Estimated by a model fitted to DFT

Compound, Theory, Remark, Work of separation [J/m²]
dinickel boride (101) [I4/mcm] grown on lithium(110) [Im-3m], estimated r2SCAN+rVV10, -, 2.76
niobium arsenide (103) [I4_1md] grown on BST50(100) [I4mm] [perovskite (110)], estimated r2SCAN+rVV10, this method failed a lab check: work of separation, 1.01